Machine-learning estimates for known or invented materials

With ML-r2SCAN+rVV10, we obtain for In$_{3}$Sb$_{4}$AsAu$_{8}$Se$_{16}$ in P2$_{1}$ a m$_{h}$* (∥ c) of 1.1 mₑ. With ML-r2SCAN+rVV10, we obtain for (NO)(B$_{2}$F$_{7}$) in P$\bar{3}$1m a m$_{h}$* (∥ c) of 14 mₑ. Calculations on Ca3LuAlO6 in R-3c with ML-r2SCAN+U yield a m$_{h}$* (∥ c) of 2.2 mₑ. With ML-r2SCAN+rVV10, we obtain for Cs2NaRhBr3Cl3 in P-3m1 a m$_{h}$* (∥ c) of 5 mₑ. With ML-DFT (r2SCAN), we obtain for Li$_{2}$Er$_{3}$AsO$_{8}$ in R$\bar{3}$m a m$_{h}$* (∥ c) of 4 mₑ. With ML-r2SCAN+rVV10, we obtain for Fr3Cs3Rb3Sb2I15 in R-3m a m$_{h}$* (∥ c) of 4 mₑ. Calculations on Rb$_{2}$Na$_{2}$GeSe$_{4}$ in Fddd with ML-r2SCAN+rVV10 yield a m$_{h}$* (∥ c) of 2.8 mₑ. With ML-r2SCAN+rVV10, we obtain for C$_{6}$H$_{24}$I$_{2}$N$_{4}$O$_{2}$ in P2$_{1}$/c a m$_{h}$* (∥ c) of 4 mₑ. With ML-r2SCAN+rVV10, we obtain for Cs$_{3}$OI in R3m a m$_{h}$* (∥ c) of 10 mₑ. With ML-r2SCAN+rVV10, we obtain for BaGe$_{7}$P$_{12}$ in R$\bar{3}$ a m$_{h}$* (∥ c) of 0.5 mₑ. Calculations on CaHg$_{2}$O$_{3}$ in C2 with ML-DFT (r2SCAN) yield a m$_{h}$* (∥ c) of 1.9 mₑ. Calculations on Pb$_{3}$Ga$_{3}$AsTi$_{2}$O$_{14}$ in P321 with ML-DFT (r2SCAN) yield a m$_{h}$* (∥ c) of 1.7 mₑ. Calculations on PrCuSe$_{2}$ in P2$_{1}$/c with ML-DFT (r2SCAN) yield a m$_{h}$* (∥ c) of 0.8 mₑ. With ML-r2SCAN+rVV10, we obtain for Cs$_{2}$TcFBr$_{5}$ in I4mm a m$_{h}$* (∥ c) of 4 mₑ. Calculations on Rb$_{2}$Na$_{2}$TiSe$_{4}$ in P4$_{2}$/mcm with ML-r2SCAN+rVV10 yield a m$_{h}$* (∥ c) of 1.9 mₑ. Calculations on Li2ScMnO4 in P42/m with ML-r2SCAN+U yield a m$_{h}$* (∥ c) of 4 mₑ. With ML-r2SCAN+U+rVV10, we obtain for KYMnCl$_{6}$ in P$\bar{3}$1c a m$_{h}$* (∥ c) of 15 mₑ. With ML-r2SCAN+rVV10, we obtain for FrSb$_{4}$F$_{13}$ in I4/m a m$_{h}$* (∥ c) of 5 mₑ. Calculations on Ti$_{3}$As$_{2}$(PO$_{4}$)$_{6}$ in R3 with ML-DFT (r2SCAN) yield a m$_{h}$* (∥ c) of 8 mₑ. With ML-r2SCAN+rVV10, we obtain for Cs$_{2}$Rb$_{5}$O$_{2}$Cl$_{3}$ in I4/mmm a m$_{h}$* (∥ c) of 10 mₑ. With ML-r2SCAN+rVV10, we obtain for RbHg$_{2}$AlSe$_{4}$ in I222 a m$_{h}$* (∥ c) of 1.2 mₑ. With ML-r2SCAN+rVV10, we obtain for CdAuS$_{2}$ in C2/m a m$_{h}$* (∥ c) of 0.7 mₑ. With ML-DFT (r2SCAN), we obtain for Na$_{2}$MgO$_{2}$ in Immm a m$_{h}$* (∥ c) of 4 mₑ. Calculations on Ba5(PO4)3Br in P63/m with ML-DFT (r2SCAN) yield a m$_{h}$* (∥ c) of 4 mₑ. With ML-r2SCAN+rVV10, we obtain for Y(SeH)Se in Pmn2$_{1}$ a m$_{h}$* (∥ c) of 0.9 mₑ. With ML-DFT (r2SCAN), we obtain for NaLi6Ag2P3 in C2221 a m$_{h}$* (∥ c) of 0.8 mₑ. With ML-r2SCAN+rVV10, we obtain for K2LaBiTe4 in P2/m a m$_{h}$* (∥ c) of 2.9 mₑ. With ML-r2SCAN+rVV10, we obtain for KDy$_{2}$Ag$_{3}$Te$_{5}$ in Cmcm a m$_{h}$* (∥ c) of 0.5 mₑ. Calculations on La2Pd2O5 in P42/m with ML-DFT (r2SCAN) yield a m$_{h}$* (∥ c) of 3 mₑ. Calculations on Mg$_{4}$SiP$_{4}$ in P4$_{2}$/nmc with ML-r2SCAN+rVV10 yield a m$_{h}$* (∥ c) of 1.2 mₑ. With ML-r2SCAN+rVV10, we obtain for MgZnS4 in P21/c a m$_{h}$* (∥ c) of 1.1 mₑ. With ML-DFT (r2SCAN), we obtain for KTlUO$_{4}$ in I4mm a m$_{h}$* (∥ c) of 1.7 mₑ.